Machine-learning estimates for real and hypothetical materials (not simulated directly):

formula	symmetry	theory	remark	predicted direct band gap [eV]
triclinic CaAl₃F₉	No. 1	ML-r²SCAN+U	-	3.65
Mg(NbF6)2	P-4m2	ML-GW (G0W0 from r²SCAN)	-	8.80
tetragonal Cu₂Mg₃Te₄	No. 115	ML-HSE06	-	2.25
orthorhombic LiPrMgO₄	No. 74	ML-r2SCAN	4f levels left out	3.07
monoclinic Rb₃Sr₂NpO₆	No. 12	ML-HSE06	-	3.16
monoclinic BaGeO₂	No. 14	ML-r²SCANh	-	3.02
In2NpCl5	Pnma	ML-HSE06	-	3.18
Ni2MnF8	Fmm2	ML-r²SCAN+U	-	1.89
FeGaSe3	R-3	ML-r²SCAN+rVV10	-	0.49
monoclinic K₂Zr₃O₆(O₂)	No. 11	ML-r²SCAN0	-	6.23
triclinic KSb₂(PO₄)(SO₄)₂	No. 2	ML-HSE06	-	5.82
orthorhombic Sc₂PdTiO₇	No. 74	ML-PBEsol	-	1.08
tetragonal FrTlBr₂Cl	No. 139	ML-r²SCAN+rVV10	-	1.10
monoclinic AgGdBr₄	No. 10	ML-HSE06	-	3.70
monoclinic C₁₂H₁₃NO₃S	No. 4	ML-r²SCAN+rVV10	-	3.72
CuCoF5	Immm	ML-r²SCAN+U	-	1.57